# Machine-learning estimates

largely disordered Ca3Ba/a-HfO2, interfacial oxygen 4.5 nm⁻² by ML-r2SCAN (remark: a learned potential made the glass; this method failed a lab check) => Φm,eff 3.30 eV
LiNiAl2 [Fm-3m], (111) surface by ML-PBEsol => workfunction 3.28 eV